Approximate values from a learned model for known or invented materials (not first-principles results):

Calculations on the interface of GaSb with In$_x$Al$_{1-x}$As (x = 0.8125), pseudomorphic on InAs(001) with ML-HSE06 + spin-orbit coupling (remark: this method failed a lab check) yield a valence band offset of the first layer with respect to the second layer of 0.66 eV. Calculations on W$_{66}$Ni$_{34}$ metallic glass (at.%, mass density 2.652 g cm⁻³) with ML-r²SCAN+rVV10 (remark: a learned potential made the glass) yield an energy of formation ΔE$_f$ of 0.46 eV per atom. With ML-DFT-r2SCAN, we obtain for Ag$_2$GdO$_4$ (space group No. 173) a modulus of rigidity (G) of 37.5 GPa. With ML-PBEsol + spin-orbit coupling, we obtain for In3Rh (space group Pm-3n) an electron-phonon resistivity at 300 K of 47 μΩ-cm. With ML-DFT-PBEsol, we obtain for VNi$_3$S$_4$ (space group No. 215) a modulus of rigidity (G) of 25.1 GPa. Calculations on amorphous Ni54Ta29Cu17 with ML-DFT-r2SCAN (remark: a learned potential made the glass; the modulus is about 15% above a fully relaxed glass's) yield a Young's modulus E of 139 GPa. With ML-DFT-r2SCAN, we obtain for Al$_4$Y$_4$O$_{11}$ (space group No. 1) a static ε$_r$ of 18.3. With ML-DFT (LDA), we obtain for Zr$_3$GeO$_8$ (space group No. 121) a high-frequency dielectric constant of 4.82.